RbAl₃V₆O₂₀ in C222₁ was studied in ML-r2SCAN shifted to the HSE06 gap, where its predicted onset above band gap equals 0.078 eV.
Fe₄SiO₈ in C2/m was studied in ML-r2SCAN meta-GGA, where its Debye temperature equals 608 K.